Surrogate-model predictions

[ML-r2SCAN with HSE06 band edges] U2ScY3Rb6Te12 [Cm], Sr_Rb defect (remark: further charges may be stable): (+/0) level relative to the valence band maximum = 1.3 eV
[ML-DD-RSH-CAM] Ta3Li4SbO12 [R3], Se_Sb defect (remark: further charges may be stable): (+/0) level relative to the valence band maximum = 4.2 eV
[ML-r2SCAN with HSE06 band edges] ZnMg2O3 [Cmc21], Fe_Mg defect (remark: further charges may be stable): (+/0) level relative to the valence band maximum = 3.4 eV
[ML-hybrid DFT (HSE06)] BaTe2 [C2/c], V_Te defect (remark: further charges may be stable): (+/0) level relative to the valence band maximum = 0.2 eV
[ML-hybrid DFT (HSE06)] Ag10Ge4O13 [P-1], H_i defect (remark: further charges may be stable): (+/0) level relative to the valence band maximum = 1.2 eV
[ML-hybrid DFT (HSE06)] chalcopyrite MgGeAs2, Al_Mg defect (remark: further charges may be stable): (+/0) level relative to the valence band maximum = 1.5 eV
[ML-r2SCAN+rVV10 with HSE06 band edges] GaSr2BSe5 [Cmc21], F_Se defect (remark: further charges may be stable): (+/0) level relative to the valence band maximum = 2.0 eV
[ML-hybrid DFT (HSE06)] CuGePS [R3m], Mn_Cu defect (remark: further charges may be stable): (+/0) level relative to the valence band maximum = 0.5 eV